ML estimates for known or invented materials.

compound  space group  case  method  remark  result
C2 Ga1 Ir5 Mg2  P4/mbm  -  ML-DFT (r2SCAN)  -  shear modulus 105 GPa
La2ZnHfO6  P21/c  Zn vacancy, in the growth that favours it most  ML-r2SCAN with HSE06 band edges  further charges may be stable  formation energy with Fermi level in mid gap -0.3 eV
LaCo2Ga5  Immm  (103) surface  ML-DFT (r2SCAN)  -  work function 4.1 eV
Na3TaO4 (sodium orthotantalate)  P63mc  (21-30) facet  ML-DFT (r2SCAN)  -  ionization energy 5.0 eV
Mg6 Pd1 Sn1  P4/mmm  -  ML-DFT (r2SCAN)  -  formation energy -0.2 eV/atom
Sc5 Se7  P-1  -  ML-DFT (r2SCAN)  -  shear modulus 39 GPa
bilayer PbAs2Se4  -  -  ML-r2SCAN+rVV10  this method failed a lab check  work of separation 0.32 J/m²
monolayer WS2 on NiSi2(110)  -  -  ML-r2SCAN+rVV10  -  unrelaxed work of separation 0.4 J/m²
Ag2 B2 Li2 O5  Cmcm  -  ML-DFT (r2SCAN)  -  static dielectric constant 7
ordered Ba0.25Sr0.75Mg2N2  P2/m  -  ML-r2SCAN+rVV10  -  formation energy -0.9 eV/atom
In3 N2 Y7  Cmmm  -  ML-r2SCAN+rVV10  -  predicted band gap 0.0 eV
strontium stannate/bismuth indate, strained to Ba0.5Sr0.5ZrO3 (001)  -  -  an ML model of a dielectric-dependent hybrid + SOC  this method failed a lab check  electron barrier from the first layer into the second 0.8 eV
Au4 Si1 Zn1  Pnma  (102) facet  ML-RPBE  -  surface energy 0.5 J/m2
Cl6 Hf1 Sn1  P-31c  -  ML-r2SCAN+rVV10  -  mean electron effective mass 4 m_e
melt-quenched amorphous La23B77 (at.%)  -  -  ML-DFT (r2SCAN)  a learned potential made the glass; the modulus is about 15% above a fully relaxed glass's  Young's modulus 112 GPa
ordered Cd0.5Zn0.5Se  I-42d  Al replacing Zn (Al_Zn)  ML-hybrid DFT (HSE06)  further charges may be stable  transition level above valence band (+1/0) 1.9 eV